formula, symmetry, functional, remark, result
"Ca4As2O (001) on BaSnO3 (100), fit 2", -, ML-r2SCAN+rVV10 with HSE06 band edges, -, valence offset (film less substrate) 3.11 eV
tetragonal Li2Cu2Pd2PtAu, "P4/nmm, tetragonal", ML-DFT-r2SCAN, -, phonon-limited resistivity at 300 K 5.0 μΩ cm
triclinic Al3In3SiSeS8, "P-1, triclinic", ML-r2SCAN+rVV10, -, formation energy -0.89 eV/atom
amorphous Ti42Hf38Al20 oxide, -, ML-r2SCAN+rVV10, a learned potential made the glass, density 6.15 g/cm³